Estimates from a network trained on simulations for possibly hypothetical materials (not first-principles results).

formula	space group	theory	Δn
orthorhombic CaNiPtO$_{4}$	Imma, no. 74	ML-DFT-HSE06	0.282
triclinic CrPb$_{2}$F$_{6}$	P-1, no. 2	ML-DFT-HSE06	0.056
orthorhombic SrB$_{4}$O$_{7}$	Pnma, no. 62	ML-DFT-r2SCAN	0.010
orthorhombic Gd$_{3}$HfGe$_{3}$BiO$_{14}$	Cmm2, no. 35	ML-r²SCAN and HSE06	0.046
BGePSe	P3m1	ML-DFT-HSE06	0.639
tetragonal LiCrTiO$_{4}$	P4$_{3}$22, no. 95	ML-r²SCAN, of the electrons alone, at long wavelengths	0.051
tetragonal NH$_{6}$SbSe$_{4}$	I-42d, no. 122	ML-DFT-HSE06	0.089
cubic Cs$_{2}$GaSn$_{2}$Te$_{3}$Se	I2$_{1}$3, no. 199	ML-DFT-HSE06	0.063
tetragonal Li$_{2}$CuO$_{2}$	I-42d, no. 122	ML-DFT-HSE06	0.175
monoclinic Ag$_{2}$MgHf$_{2}$F$_{14}$	C2/m, no. 12	ML-DFT-HSE06	0.191
Ba3MgPtO6	R-3c	ML-DFT-r2SCAN	0.094
monoclinic K$_{4}$Bi$_{3}$SbSe$_{8}$	C2/c, no. 15	ML-DFT-HSE06	0.679
triclinic AgSbWO$_{6}$	P1, no. 1	ML-DFT-r2SCAN	0.169
monoclinic ordered Ta$_{0.5}$Nb$_{0.5}$Sn$_{0.5}$Ge$_{0.5}$O$_{4}$	Cc, no. 9	ML-DFT-HSE06	0.082
rhombohedral SrMnF$_{6}$	R-3, no. 148	ML-DFT-HSE06	0.020
monoclinic Na$_{3}$Sm$_{3}$V$_{8}$P$_{4}$O$_{36}$	Cc, no. 9	ML-DFT-r2SCAN	0.058